Machine-learning estimates for real and hypothetical materials.

With ML-r²SCAN, we obtain for a (321)-oriented Ni$_6$RhPd surface (space group Pm$\bar{3}$) a WF of 4.63 eV.

Calculations on a (01$\bar{1}$8)-oriented CrTi$_4$S$_8$ surface (space group R$\bar{3}$m) with ML-r²SCAN+rVV10 yield a WF of 4.98 eV.